Surrogate-model predictions

When N on O's site next to Sc on Hf's site in HfO2 [Pca21] is calculated with surrogate HSE06, the binding energy (positive if they attract) (Fermi level at the host's own trapped hole's level) is 0.59 eV. When nitrogen hopping between interstitial positions in rhombohedral aluminum(III) oxide [R-3c, rhombohedral] (corundum, +1 charge state) is calculated with surrogate HSE06, the migration barrier is 2.76 eV.